Estimates, from a fitted model

For each compound: ML-estimated incompressibility [GPa]; ML-estimated melting point [K]; ML-estimated total thermal conductivity [W/(m K)]; ML-estimated volume per atom [Å³]; ML-estimated Vickers hardness [gigapascals]
ytterbium tin copper oxide Yb₂Sn₂Cu₃O₁₀ is 151 1795 4.1 11.71 9.2
K₆Li₂MnH₂₄W₆O₃₆ (#166) is 30.6 728 1.3 11.77 1.84
Bi3Ta2Br7O6 is 39.7 953 1.0 21.5 1.70
cerium carbide CeC₃ is 92 2073 15 14.29 7.6
CuFeSeO is 64 1160 6.0 16.68 2.16
Y3TaCo8 is 134 1584 8 14.91 6.9
LuVSe₀.₂₄S₃.₇₆ is 55 1407 1.8 22.0 3.12
lithium nitride Li₂N₂ is 47.1 856 26 9.28 2.16
KO₂Zn is 62 1230 3.6 15.29 2.64
Cu₂O₇Rb₂Sn₃ is 61 1215 1.8 16.59 4.31
terbium ruthenium oxide Tb₂Ru₂O₇ is 197 2017 3.9 11.97 14.5
Gd-Al-Pt compound GdAl₃Pt₂ is 138 2013 25 17.59 6.7
Al-Co-Ni-W compound Al₀.₈Co₆.₀₇Ni₀.₂₅W₀.₈₈ (#221) is 216 1567 19 11.50 4.88
Al-Bi compound Al₀.₉₈Bi₀.₀₂ is 75 893 130 17.17 1.34
GaNbO2 is 103 1448 11 13.11 6.8
CsPt2I5 is 14.4 770 0.71 37.2 0.94
ordered Zn₀.₅Hg₀.₅Te₀.₅Se₀.₂₅S₀.₂₅ is 53 1184 0.71 27.0 1.05
Mo₃P₆.₁Te₀.₉ is 162 1663 9 16.09 9.3
TbRh₂B₂C is 200 2007 21 12.23 9.9
BeZnTe2 is 56 1471 11 25.0 2.76
Y-Ru compound YRu₂ (#227) is 174 1995 14 17.69 5.3
NaEu₃SiO₄F₃ is 77 1608 2.1 14.59 5.7
copper arsenide CuAs is 82 846 22 16.40 2.46
Zn₅Cu₄Br₁₇Cl is 15.0 595 1.0 28.0 1.05
Lu₂Ti₂SiO₉ is 171 1873 2.3 11.38 10.9
Sb₃.₈Te₃.₂Mo₃ is 94 1442 3.4 23.2 4.38
AsNb3O9 is 102 1434 1.8 12.70 6.9
molybdenum ruthenium arsenide MoRu₀.₀₅As₁.₉₅ is 161 1648 7.6 16.79 7.9
CCu3 is 139 1223 30 11.32 5.8
CaNaF3 is 57 1274 3.7 13.81 1.22
vanadium copper oxide VCuO₃ is 98 1332 2.9 10.69 6.6
Zr0.8Se0.2P is 118 2135 9 18.97 7.2